Estimates, from a fitted model

For each compound: ML-estimated E_g [electronvolts]; ML-estimated volume per atom [Å³]
AgBaSSe<sub>2</sub>Tb | 2.1 25.8
NaInI<sub>3.75</sub>Cl<sub>0.25</sub>O<sub>12</sub> | 4.3 15.56
P2<sub>1</sub>/c Zr<sub>0.9</sub>Ge<sub>0.1</sub>O<sub>2</sub> | 5.4 11.45
Na0.5K0.5Ag2PS4 | 2.9 22.1
Cu<sub>6</sub>GeNiS<sub>8</sub> | 0.8 17.60
F-43m MgCd7O8 | 2.6 14.27
Zn2Y2Se5 | 2.2 24.9
K<sub>6</sub>Ta<sub>2.78</sub>Nb<sub>1.22</sub>S<sub>25</sub> | 2.0 24.8
NdNiO<sub>10</sub>Sb<sub>5</sub> | 2.7 15.50
Cd<sub>3</sub>O<sub>12</sub>Rb<sub>2</sub>Se<sub>4</sub> | 4.6 16.76
GeAsC0.04B0.96S4 | 2.5 22.7
InHg<sub>4</sub>As<sub>4.5</sub>Br<sub>1.5</sub> | 1.3 27.4
Cd<sub>6</sub>EuMg<sub>2</sub>P<sub>6</sub> | 1.3 22.0
Ag<sub>5</sub>Ge<sub>2</sub>Hg<sub>2</sub>In<sub>5</sub>S<sub>16</sub> | 2.0 23.3
HgIr<sub>2</sub>S<sub>4</sub> | 1.2 18.71
P21/c Ba3Ga2P4O16 | 5.6 13.96
CdCl<sub>1.94</sub>I<sub>0.06</sub> | 5.7 25.5
BrO<sub>7</sub>Sb<sub>5</sub> | 2.9 18.31
La2ZrO5 | 5.0 15.59
Ge<sub>0.1</sub>Pb<sub>0.9</sub>Se<sub>0.8</sub>S<sub>0.2</sub> | 0.31 27.8
Cs2(N3)I | 4.8 30.0
Ga<sub>4</sub>Se<sub>5</sub> | 2.2 24.6
In<sub>2</sub>FeS<sub>3.75</sub>Se<sub>0.25</sub> | 1.4 22.3
Ba<sub>2</sub>H<sub>11</sub>Re | 3.3 11.72